Output of a DFT surrogate for possibly hypothetical materials (not first-principles results):

According to ML-r2SCAN+rVV10, SnSbO₄ (Cmmm, No. 65) has a bulk modulus B0 of 189 GPa.
According to ML-r²SCAN, Sr₄CoNiO₆ (P6mm, No. 183) has a bulk modulus B0 of 103 GPa.
At the ML-r²SCAN level, MgTlIn₂ (I4/mmm, No. 139) shows a bulk modulus B0 of 40.3 GPa.
At the ML-r2SCAN+U level, Ca₁₁Fe₂S₁₄ (P3̄m1, No. 164) shows a bulk modulus B0 of 57 GPa.
At the ML-r²SCAN level, Ti₂Mg₂Au₂InGa (P4̄m2, No. 115) shows a bulk modulus B0 of 105 GPa.
At the ML-r²SCAN level, Zr₆PdAlMg (P6̄, No. 174) shows a bulk modulus B0 of 99 GPa.
According to ML-r²SCAN, Fe₃Co₂Ge₄ (C2/m, No. 12) has a bulk modulus B0 of 133 GPa.
At the ML-r2SCAN+U level, Al₃Zn₃InFe₂O₁₂ (C2/c, No. 15) shows a bulk modulus B0 of 184 GPa.
At the ML-r²SCAN level, Cu₂Ag₆Zn₃Si₂ (Pmma, No. 51) shows a bulk modulus B0 of 111 GPa.
According to ML-r²SCAN, RbGa₃(SeO₃)₂F₆ (P6₃mc, No. 186) has a bulk modulus B0 of 41.5 GPa.
At the ML-r2SCAN+rVV10 level, CaSi3P2H3NO12 (P3) shows a bulk modulus B0 of 60 GPa.
According to ML-r²SCAN, NbAlMnSi₂ (I4̄m2, No. 119) has a bulk modulus B0 of 150 GPa.